Properties predicted by machine learning.

Compound  Space group  Theory  Static dielectric constant ε0
Ra2PdHfO6  P3  ML-r²SCAN  22.3